Machine-learning estimates, not calculations

[ML-estimated r2SCAN+rVV10] P-43m Cu3TaS4(100) covered by Fm-3m LuS(100) (remark: this method failed a lab check: work of separation): separation work = 1.48 J/m²
[ML-estimated r2SCAN+rVV10] LaGaO3(120) with a W(110) overlayer (remark: this method failed a lab check: a work of adhesion's change between two substrates): ideal work of separation (W_sep) = 2.06 J/m²